Machine-learning estimates, not calculations

| formula | theory | remark | work of separation [J/m²] |
|---|---|---|---|
| SrHg(100) deposited on TlCl(100) | surrogate r2SCAN+rVV10 | this method failed a lab check: work of separation | 0.55 |
| PtGe(001) deposited on La3TaO7(001) | surrogate r2SCAN+rVV10 | this method failed a lab check: work of separation | 1.55 |
| Fm-3m Co2FeAl(100) on P63/mmc Ti2GaC(0001) | surrogate r2SCAN+rVV10 | - | 4.86 |
| La2Si2O7(001) deposited on CaZrO3(010) | surrogate r2SCAN+rVV10 | - | 1.32 |
| Ag(110) deposited on Nb3Si(100) | surrogate r2SCAN+rVV10 | - | 2.52 |
| PdTe(10-10) deposited on SrPd2(100) | surrogate r2SCAN+rVV10 | - | 2.01 |
| TaNi3(001) deposited on Sc2Se3(001) | surrogate r2SCAN+rVV10 | this method failed a lab check: work of separation | 1.59 |
| TiAl3(101) deposited on Li3Sb(100) | surrogate r2SCAN+rVV10 | this method failed a lab check: work of separation | 1.54 |
| tetragonal HfO2(100) deposited on Gd2Sn2O7(110) | surrogate r2SCAN+rVV10 | - | 1.96 |
| HfTe2(0001) deposited on AuSn4(001) | surrogate r2SCAN+rVV10 | - | 0.42 |
| CuPd(110) on HfSiO4(101) (zircon structure) | surrogate r2SCAN+rVV10 | this method failed a lab check: a work of adhesion's change between two substrates | 1.31 |
| Ti2GaN(0001) deposited on CuAl2(211) | surrogate r2SCAN+rVV10 | - | 4.11 |
| P-3m1 SiTe2(0001) on P42/mnm MoO2(101) | surrogate r2SCAN+rVV10 | - | 0.84 |
| SrMg(111) deposited on V(110) | surrogate r2SCAN+rVV10 | - | 2.2 |
| RuO2(100) deposited on ScPtSb(110) | surrogate r2SCAN+rVV10 | this method failed a lab check: work of separation | 2.59 |
| YRh2(111) deposited on Rb2O(110) | surrogate r2SCAN+rVV10 | this method failed a lab check: work of separation | 1.67 |